Compound; Symmetry; Theory; Elastic shear modulus [GPa]
BeIn2SnN4; I-42m, tetragonal; ML-r²SCAN+rVV10; 70